Throughout this document, values are a machine-learned model's estimates of what the named functional would produce, not calculations or measurements. Some random noise has been added.

Using ML-predicted DFT-HSE06, we find that the binding energy Eb for neutral defects (energy released on pairing) for the complex formed by cobalt at an interstitial site and chlorine incorporated on the oxygen sublattice in C-type Y2O3 is -0.34 eV.
ML-predicted DFT-r2SCAN predicts the relaxed film-substrate work of separation for an overlayer of W(110) on RhSi(001) with S at 0.83 monolayer coverage at the buried interface (remark: not checked against measurements) to be 0.54 J m⁻².
For the Ti_i defect at the interface of SiGe(001) with an overlayer of amorphous Dy2O3 (remark: an idealized interface; a learned potential made the glass), the ML-predicted DFT-r2SCAN dopant segregation energy is -5.64 eV.
In this work, the association energy (energy cost of separating the pair) for neutral defects for interstitial Zn adjacent to interstitial Nb (Zn_i–Nb_i) in diamond cubic Si at the ML-predicted DFT-HSE06 level is 0.7 eV.
Based on ML-predicted DFT-HSE06, the binding energy (positive if they attract) (between neutral defects) for N at the O position adjacent to an interstitial Co atom (N_{O}–Coᵢ) in cassiterite (tin dioxide) is estimated at 3.19 eV.
With the ML-predicted DFT-r2SCAN functional, the interface segregation energy (referenced to the dopant inside the semiconductor, negative if the best interface site attracts it) for Ge at a site normally held by Si in the interfacial region of BaSi6/Si(001) (remark: an idealized interface) works out to -0.4 eV.
Applied to Al(111) on MoO2(010) with 11.2 atoms of O per square nanometre between them (remark: not checked against measurements), ML-predicted DFT-r2SCAN gives the work of adhesion (energy per area to part the interface into relaxed surfaces, leaving the impurity where the energy is lower) as 1.7 J m⁻².
Next is interstitial Ti at the plane of contact between Er and Si(111) (remark: an idealized interface), where ML-predicted DFT-r2SCAN puts the interface segregation energy at -0.6 eV.
The ML-predicted DFT-HSE06 prediction for the pair binding energy for neutral defects (> 0 is attractive) of C(O)-Au(Mg) in Mg1 O1 is 1.5 eV.
If ML-predicted DFT-r2SCAN is used for one Al atom in an interstitial position at the interface of Si(001) with an overlayer of amorphous HfO2 (remark: an idealized interface; a learned potential made the glass), the resulting segregation energy per dopant atom is -5.1 eV.
Turning to Te on S's site next to interstitial Na in 2H-WS2 (P63/mmc), the ML-predicted DFT-HSE06 association energy (> 0 is attractive) for neutral defects amounts to about 0.2 eV.
Based on ML-predicted DFT-r2SCAN, the interface segregation energy (referenced to the dopant inside the semiconductor, negative if the best interface site attracts it) for MgPd (relaxed from COD 1538006) on Si(111) with an interstitial C atom at the interface (remark: an idealized interface) is estimated at about -1.5 eV.
The relaxed adhesion energy (work per area to split the interface, minimized over which surface keeps the impurity) obtained with ML-predicted r2SCAN+rVV10 for RuAl(110) on Sr-ended SrHfO3(101) with H impurities at 1.4e15 cm⁻² between them (remark: this method failed a lab check: a work of adhesion's change between two substrates) is 1.02 J m⁻².
Modelling a complex of a Se atom occupying an O lattice site and a Co interstitial defect in fluorite ceric oxide with ML-predicted DFT-HSE06, one finds that the pairing energy for neutral pair from neutral constituents (positive if bound) is 0.0 eV.
Applied to diamond cubic Si (Fd-3m) containing a single Hf interstitial attached to a single C4V defect (remark: all defects neutral), ML-predicted DFT-HSE06 gives the interstitial trapping energy as 5.7 eV.
